Estimates, from a fitted model

Table. ML-estimated enthalpy of formation from the elements [eV/atom].
PuNaRb2Cl6 -2.34
AsCs2U2 -0.34
ThPt2 -1.21
PaCl3.8F0.2 -2.28
U3Nb2O14 -3.06
Ra3ICl7 -2.40
ULi2F8 -3.32
AmO9V3 -2.67
SnU -0.32
ThAs1.6S0.4 -1.42
Au4Pu5 -0.65
Ni2Th3 (No. 148) -0.39
Np2S5 -1.55
W4U 0.06
Pt17Pu2 -0.35
UDy2Pr2O9 -3.71